A fitted model's guesses for possibly hypothetical materials

Compound & Space group & Method & Result \\
\hline
Ba$_{2}$Ti$_{3}$O$_{8}$ & P6$_{3}$mc & ML-DFT (r2SCAN) & hole effective mass m$_{h}$* 4 m_0 \\
K$_{4}$Ag$_{2}$Ge$_{3}$Se$_{12}$ & R3m & ML-r2SCAN+rVV10 & hole effective mass m$_{h}$* 2.0 m_0 \\
NaLaSe$_{2}$ & C2/m & ML-r2SCAN+rVV10 & hole effective mass m$_{h}$* 1.3 m_0 \\
RaUON$_{2}$ & P4/mmm & ML-DFT (r2SCAN) & hole effective mass m$_{h}$* 0.7 m_0 \\
Sr$_{2}$Ge$_{3}$O$_{8}$ & C2/c & ML-DFT (r2SCAN) & hole effective mass m$_{h}$* 6 m_0 \\
CuBiPSe$_{2}$S$_{2}$ & P$\bar{1}$ & ML-DFT (r2SCAN) & hole effective mass m$_{h}$* 1.6 m_0 \\
ordered PdPt$_{2}$Se$_{1.5}$S$_{1.5}$ & R3m & ML-r2SCAN, averaged at 300 K, over all directions & direction-averaged hole mass 1.0 m_0 \\
Ta$_{3}$O$_{7}$F & Cmm2 & ML-DFT (r2SCAN) & hole effective mass m$_{h}$* 2.5 m_0 \\
Na$_{3}$V$_{3}$O$_{8}$ & C2/m & ML-r2SCAN+U & hole effective mass m$_{h}$* 8 m_0 \\
CaSn8Pd3F44 & Cmce & ML-DFT (r2SCAN) & hole effective mass m$_{h}$* 22 m_0 \\
C$_{20}$H$_{12}$Cd$_{3}$N$_{2}$O$_{12}$ & P$\bar{1}$ & ML-r2SCAN+rVV10 & hole effective mass m$_{h}$* 11 m_0 \\
CaI$_{2}$O$_{4}$ & P2$_{1}$ & ML-DFT (r2SCAN) & hole effective mass m$_{h}$* 4 m_0 \\
VBN$_{2}$ & R3m & ML-DFT (r2SCAN) & hole effective mass m$_{h}$* 0.9 m_0 \\
SnMn(PO$_{4}$)$_{2}$ & C2/m & ML-r2SCAN+U & hole effective mass m$_{h}$* 9 m_0 \\
YBi$_{5}$Ti$_{3}$MoO$_{18}$ & P1 & ML-DFT (r2SCAN) & hole effective mass m$_{h}$* 4 m_0 \\
Sr$_{3}$RhSbO$_{7}$ & P1 & ML-r2SCAN+U & hole effective mass m$_{h}$* 2.7 m_0 \\